Properties predicted by machine learning for real and hypothetical materials.

At the ML-r²SCAN+rVV10 level, monolayer SnSe on Ni(111) shows an unrelaxed work of adhesion of 1.70 J/m2.